Machine-learning estimates, not calculations

Calculations on a Co interstitial adjacent to a missing O atom in α-alumina (space group R-3c) with estimated hybrid DFT (HSE06) yield a binding energy (positive if they attract) (between neutral defects) of 1.89 eV.
With ML-estimated hybrid DFT (HSE06), we obtain for As on Zr's site next to interstitial O in monoclinic ZrO2 (space group P21/c) a binding energy (positive if they attract) (As_Zr(-3) + O_i(-2) → As_Zr–O_i(-5)) of -0.61 eV.
With ML-estimated hybrid DFT (HSE06), we obtain for a N interstitial adjacent to a N interstitial in monoclinic hafnium oxide (space group P2₁/c) a binding energy (positive if they attract) (N_i(-3) + N_i(-1) → N_i–N_i(-4)) of -0.04 eV.
With ML-hybrid DFT (HSE06), we obtain for Sb incorporated on the Si sublattice adjacent to B incorporated on the C sublattice in 4H-silicon carbide a binding energy (positive if they attract) (between neutral defects) of 3.57 eV.